| Formula | Symmetry | Method | Result |
|---|---|---|---|
| ErCsTe2 | #166 | ML-r²SCAN+rVV10 | hole mass 0.52 m_e |
| Tl2SrTe2 | #166 | ML-r²SCAN+rVV10 | hole mass 0.296 m_e |
| C16H16CdO10S | #1 | ML-r²SCAN+rVV10 | hole mass 8.8 m_e |
| Cs3B2Sb3Te6S3 | #140 | ML-r²SCAN+rVV10 | hole mass 0.77 m_e |
| InCr2O4 | #12 | ML-HSE06 | hole mass 2.05 m_e |
| Ca3Lu4O9 | R3 | ML-r2SCAN | hole mass 3.3 m_e |
| C20H24Cd2Cl4N2O4 | #2 | ML-r²SCAN+rVV10 | hole mass 7.1 m_e |
| In2KCsSb8 | #31 | ML-r²SCAN+rVV10 | hole mass 0.48 m_e |
| CuLu4LiO8 | #65 | ML-r2SCAN | hole mass 1.80 m_e |
| Ta2C2BrCl | R-3m | ML-r²SCAN+rVV10 | hole mass 0.93 m_e |
| Ag2Th3Sr3Na4O12 | #10 | ML-r2SCAN | hole mass 3.4 m_e |
| PdPbCl6 | #166 | ML-r²SCAN+rVV10 | hole mass 2.30 m_e |
| ScAcK2Sb2Se3O4 | #10 | ML-r²SCAN+rVV10 | hole mass 0.76 m_e |
| Sn3CuYGeTe6 | #156 | ML-r2SCAN | hole mass 0.35 m_e |
| CsLa2LiS4 | Cmcm | ML-r²SCAN+rVV10 | hole mass 2.20 m_e |
| Ca6P9H23Br6N6 | P1 | ML-r²SCAN+rVV10 | hole mass 4.4 m_e |
| Ag4Cu6Mn5Th5S20 | #4 | ML-r2SCAN | hole mass 2.77 m_e |
| SiF4·3H2O | #14 | ML-r²SCAN+rVV10 | hole mass 19.7 m_e |
| LiInThCl6 | P-31c | ML-r²SCAN+rVV10 | hole mass 1.06 m_e |
| inverse spinel In2MgS4 | #74 | ML-r²SCAN+rVV10 | hole mass 1.11 m_e |
| InFeMg3N4 | #2 | an ML model of a calculation of effective masses (r²SCAN on HSE06's structure, without spin-orbit coupling) | mean hole mass 3.18 mₑ |
| ZnCdAsI | #160 | ML-r²SCAN+rVV10 | hole mass 0.47 m_e |
| Sr3Zr3B6P4S23 | I-4m2 | ML-r²SCAN+rVV10 | hole mass 5.7 m_e |
| ScAcSrO4 | #107 | ML-r2SCAN | hole mass 2.06 m_e |
| InK5O4 | #59 | ML-r2SCAN | hole mass 11.8 m_e |
| TiSi6B4H16F24 | #146 | ML-r²SCAN+rVV10 | hole mass 18.6 m_e |
| CaAg2SiS4 | #31 | ML-r2SCAN | hole mass 1.19 m_e |
| Sn4TiO10 | #2 | ML-r²SCAN+rVV10 | hole mass 1.79 m_e |
| Cs2Cu3SnF12 | R-3m | ML-r2SCAN | hole mass 9.6 m_e |
| ULa3O4Br4 | #38 | ML-r²SCAN+rVV10 | hole mass 20.0 m_e |
| TiCa4Si2P2N10 | #16 | ML-r2SCAN | hole mass 1.50 m_e |
| NbCo3Li2O8 | #15 | ML-r²SCAN+rVV10 | hole mass 5.3 m_e |